Estimates for ideal, clean interfaces

formula & theory & remark & work of separation [J/m²] \\
\hline
Pna21 MgSiN2(010) deposited on P42/nmc HfO2(001) & surrogate r2SCAN+rVV10 & - & 3 \\
Pm-3m CoGa(110) deposited on Fm-3m RbCl(100) & surrogate r2SCAN+rVV10 & this method failed a lab check: work of separation & 0.3 \\
Pm-3m MgAu(111) on Pm-3m YbIn(111) & surrogate r2SCAN+rVV10 & - & 2.1 \\
Pm-3m Ni3Ge(110) deposited on P6/mmm YGa2(10-11) & surrogate r2SCAN+rVV10 & - & 3.4 \\
Pm-3m TbMg(110) deposited on Fm-3m Pt(110) & surrogate r2SCAN+rVV10 & - & 5 \\
Im-3m Fe(110) on Fm-3m KH(100) & surrogate r2SCAN+rVV10 & this method failed a lab check: work of separation & 0.4 \\
P-6m2 MoC(10-10) deposited on P63/mmc Zr3Al3C5(0001) & surrogate r2SCAN+rVV10 & - & 3.8 \\
Pm-3m ScPd3(110) deposited on I4/mmm Mn2Au(103) & surrogate r2SCAN+rVV10 & - & 3 \\
P2/c ZnWO4(110) deposited on Fdd2 PdF4(110) & surrogate r2SCAN+rVV10 & - & 1.2 \\
Fm-3m HfN(100) deposited on Cmc21 WP2(021) & surrogate r2SCAN+rVV10 & - & 2.5 \\
Pm-3m LaCd(110) deposited on Pnma SrZnO2(001) & surrogate r2SCAN+rVV10 & this method failed a lab check: work of separation & 1.6 \\
Pm-3m Rb3AuO(100) deposited on P4/nmm ThOS(001) & surrogate r2SCAN+rVV10 & - & 0.6 \\
Pnma PdGe(101) deposited on R-3m KSmS2(10-14) & surrogate r2SCAN+rVV10 & this method failed a lab check: work of separation & 0.8 \\
Pm-3m Fe4N(111) deposited on Cmcm BaPd(010) & surrogate r2SCAN+rVV10 & - & 1.7 \\
Pnnm NiSb2(010) deposited on Fm-3m LiBr(100) & surrogate r2SCAN+rVV10 & this method failed a lab check: work of separation & 0.2 \\
P4mm BaTiO3(110) deposited on P-3m1 BaMg2As2(0001) & surrogate r2SCAN+rVV10 & - & 1 \\
P63/mmc Dy(0001) deposited on Pm-3m TaIr3(111) & surrogate r2SCAN+rVV10 & - & 4.3 \\
Im-3m K(100) on Pnma ScAlO3(100) & surrogate r2SCAN+rVV10 & this method failed a lab check: work of separation & 0.7 \\
P6/mmm YGa2(0001) deposited on Fm-3m Al(110) & surrogate r2SCAN+rVV10 & - & 2.2 \\
Ti(0001) on MgB2(10−11) (aluminium diboride structure) & surrogate r2SCAN+rVV10 & this method has passed no lab check, and failed one on pairs that react & 4 \\
P4/mmm MnAl(201) deposited on R-3m NaInSe2(01-12) & surrogate r2SCAN+rVV10 & this method failed a lab check: work of separation & 1.6 \\
Imma MgB7(010) deposited on Pm-3m BaSnO3(110) & surrogate r2SCAN+rVV10 & - & 3.3 \\
Pbcn V2C(110) deposited on Fm-3m Au(100) & surrogate r2SCAN+rVV10 & - & 4.2 \\
Fm-3m Co2MnAl(111) deposited on Fm-3m Ag(111) & surrogate r2SCAN+rVV10 & - & 2.9 \\
P213 PdGa(100) on Im-3m Na(111) & surrogate r2SCAN+rVV10 & - & 1.4 \\
Pm-3m PdCu3(110) deposited on Pnma ThS2(100) & surrogate r2SCAN+rVV10 & this method failed a lab check: work of separation & 1.6 \\
Fddd TiSi2(001) deposited on P4/nmm PbClF(001) & surrogate r2SCAN+rVV10 & this method failed a lab check: work of separation & 0.7 \\
Fm-3m Ag(100) deposited on Pnma NiSi(111) & surrogate r2SCAN+rVV10 & - & 2.4 \\
Fm-3m HfC(100) on P4/mmm CoPt(100) & surrogate r2SCAN+rVV10 & - & 2.9 \\
P63/mmc AuSn(10-11) deposited on Pmmn Cu3Al(100) & surrogate r2SCAN+rVV10 & - & 2.1 \\
P42/mnm V8N(100) deposited on Im-3m Na(100) & surrogate r2SCAN+rVV10 & - & 1.4 \\
TiN(001) in contact with Sn-terminated Ti2SnC(0001) (211 MAX structure) & surrogate r2SCAN+rVV10 & this method has passed no lab check, and failed one on pairs that react & 1.5 \\